Estimates for ideal, clean interfaces

At the surrogate r2SCAN+rVV10 level, the tetragonal MoO2(001)/tetragonal HfH2(101) interface shows an ideal work of separation (W_sep) of 2.2 J/m^2.
At the surrogate r2SCAN+rVV10 level, the orthorhombic Mo2C(010)/cubic CoSi(111) interface shows an ideal work of separation (W_sep) of 4.5 J/m^2.
According to surrogate r2SCAN+rVV10, the cubic Cu3Au(111)/rhombohedral La2GeI2(0001) interface (remark: this method failed a lab check: work of separation) has an ideal work of separation (W_sep) of 0.4 J/m^2.
According to surrogate r2SCAN+rVV10, the fcc Cu(111)/cubic MgSe(100) interface (remark: this method failed a lab check: work of separation) has an ideal work of separation (W_sep) of 1 J/m^2.
According to surrogate r2SCAN+rVV10, the cubic ZrRu(100)/α-Al(111) interface has an ideal work of separation (W_sep) of 5 J/m^2.
According to surrogate r2SCAN+rVV10, the tetragonal RbN3(112)/tetragonal InGaAs2(001) [zincblende (100)] interface has an ideal work of separation (W_sep) of 0.5 J/m^2.
According to surrogate r2SCAN+rVV10, the hexagonal WN(0001)/hexagonal BN(0001) interface (remark: this method failed a lab check: work of separation) has an ideal work of separation (W_sep) of 0.8 J/m^2.
According to surrogate r2SCAN+rVV10, P42/mnm MgF2(101) on R-3m AgScO2(0001) has an ideal work of separation (W_sep) of 0.4 J/m^2.
According to surrogate r2SCAN+rVV10, R-3m PtTe(0001) on Fm-3m Al(111) has an ideal work of separation (W_sep) of 0.8 J/m^2.
According to surrogate r2SCAN+rVV10, the orthorhombic ZrPtGe(101)/rhombohedral InSe(0001) interface (remark: this method failed a lab check: work of separation) has an ideal work of separation (W_sep) of 0.8 J/m^2.
At the surrogate r2SCAN+rVV10 level, the L12 TmIn3(110)/cubic LuNiSb(100) interface (remark: this method failed a lab check: work of separation) shows an ideal work of separation (W_sep) of 2 J/m^2.
At the surrogate r2SCAN+rVV10 level, the rhombohedral PdCoO2(0001)/anti-K2NiF4-type Ca4Bi2O(001) interface (remark: this method failed a lab check: work of separation) shows an ideal work of separation (W_sep) of 2.7 J/m^2.
According to surrogate r2SCAN+rVV10, the tetragonal LaOF(100)/rhombohedral NaScO2(10-14) interface has an ideal work of separation (W_sep) of 0.7 J/m^2.
According to surrogate r2SCAN+rVV10, Pm-3m LuMg(110) on I4/mmm Sm2O2Te(103) (remark: this method failed a lab check: work of separation) has an ideal work of separation (W_sep) of 1.6 J/m^2.
At the surrogate r2SCAN+rVV10 level, the cubic LaPd3(100)/simple cubic Po(100) interface shows an ideal work of separation (W_sep) of 1.9 J/m^2.
At the surrogate r2SCAN+rVV10 level, the CsCl-type TiTc(110)/tetragonal FePd(001) interface shows an ideal work of separation (W_sep) of 5.1 J/m^2.